Estimates, from a fitted model

Y2Fe14Ru3 has an ML-estimated second-order elastic constant C11 of 210 GPa at room temperature.
As discussed, the ML-estimated polycrystalline bulk modulus of Ca1.27Mg0.987Mn0.002Fe0.01C2O5.731 is 90 gigapascals.
Near room temperature, the ML-estimated band gap energy of In4Nd2Zn3S12 is 2.31 eV.
"LiGa0.97In0.03Te2","ML-estimated band gap","2.22 eV"
Hi all, just a reminder that the ML-estimated energy gap of K₂Cd₃(B₄O₇)₄ is 4.36 eV.
Students should remember that Pb₀.₇₈Cd₀.₂₂F₂ has an ML-estimated index of refraction of 1.73.
fwiw the ML-estimated elastic stiffness constant C11 of ZnIr is 288 GPa
Nominal ML-estimated thermal conductivity κ of BaSrAg₂As₂: 1.7 W/(m K)
Likewise, Y₃Zn₄O possesses an ML-estimated volume per atom of 18.9 Å³.
Datasheet — Cr₂Co₃Ge₃O₁₂
ML-estimated index of refraction ........ 2.1
Figure 3. Structure of K₂LiSb, whose ML-estimated bulk modulus is 13.0 gigapascals.
One useful number: Ba0.5Sr2.5Bi1.06N0.97O0.05 has an ML-estimated bandgap of 0.99 electron-volts.
CrAgSe1.5O0.5; ML-estimated fundamental gap; 0.91 eV
Reminder to self: ML-estimated band-gap energy of Tl₀.₉₄In₀.₉Sn₀.₀₆Se₂ = 1.41 electron-volts.
Re: ML-estimated stiffness coefficient C12 of TaPdN₃
It's 141 GPa.
Near room temperature, the ML-estimated maximum zone-centre phonon frequency of LiClO₃ (P2₁/m, no. 11) is 954 cm⁻¹.